Neural-network predictions for real and hypothetical materials (not first-principles results).

1. MnTiTeO6 in P-31c: ML-r²SCAN+U m_h* 6.4 m₀
2. Sr2Ni3Sb20Au8 in No. 186: ML-r²SCAN+rVV10 estimated energy band gap 0.00 eV